ML estimates for real and hypothetical materials

KCaH2 (I4/mcm, #140) by ML-r2SCAN => electron DOS mass m_de 1.7 mₑ
TiZnCr2Fe4Pt17 (Pmm2, #25) by ML-r2SCAN => T_D 311 K
CaFeAl2 (P4/mmm, #123) by ML-r2SCAN => real dielectric function ε_1(633 nm) 0
Ba4Cu2GeSe2S5 (Pmc21) by ML-r²SCAN+rVV10 and r²SCAN => maximum squared thickness-shear coupling factor 1 %